ML-DFT-r2SCAN predicts that CaCrIn5 (space group P4/mmm) has a real part ε_1 of the complex permittivity for 633 nm light of -14.

ML-DFT-r2SCAN predicts that orthorhombic Ba2Ru4Ge3As (space group Amm2, no. 38) has a real part ε_1 of the complex permittivity for 633 nm light of 6.